formula, symmetry, theory, density of states at the Fermi level [per eV per atom]
La7SbP5, "Cmcm, #63", ML-r²SCAN+rVV10, 0.36